Estimates from a network trained on simulations for real and hypothetical materials

We ran ML-r²SCAN on amorphous Si66Mg34 oxynitride with 21% N (remark: a learned potential made the glass) and found that its formation energy is -2.48 eV/atom.
When a PdSb₂ contact on AlP(110) is calculated with ML-r²SCAN, the interface energy is 1.07 J/m².
When the face-centered cubic Pd(111)/cubic La₂O₃(110) contact is calculated with ML-r2SCAN+rVV10 with HSE06 band edges (remark: this method failed a lab check), the electron barrier is 2.59 eV.
When a (101̄0) slab of Ca₃AsP₂ (P6̄2m) is calculated with ML-r2SCAN+rVV10, the ionization energy is 3.15 eV.
When the Ag(110)/1L-MoTe₂ junction is calculated with ML-r2SCAN+rVV10 with HSE06 band edges (remark: this method failed a lab check), the electron barrier is 0.40 eV.
When ScNi2 on GaN(0001) is calculated with ML-r²SCAN, the interface energy is 0.29 J/m².
When Ca₃Ni₄B₄N₃ (I4/mmm) is calculated with ML-r²SCAN, the plasma frequency is 3.10 eV.
We ran ML-r²SCAN on amorphous Si58La35Sr7 oxide (remark: a learned potential made the glass) and found that its estimated gap with tail states is 4.55 eV.
When a (0 0 1) slab of ZnAl(HPdS₄)(PdS₄)·2H₂O (P2₁) is calculated with ML-r2SCAN+rVV10, the ionization energy is 5.71 eV.
We ran ML-r2SCAN+rVV10 on C₈H₆N₂S₆ (P2₁/c) and found that its mean electron effective mass is 3.1 m_e.
We ran an ML model of the study of adsorption in HSE06 (starting from r2SCAN's structures) on a (1 0 1) slab of BaRh₃As₂ (Imma) and found that its adsorption energy of OH by HSE06 is -0.57 eV.
When Mn₂Ta₃S₆ (C222₁) is calculated with ML-HSE06, the estimated band gap is 0.05 eV.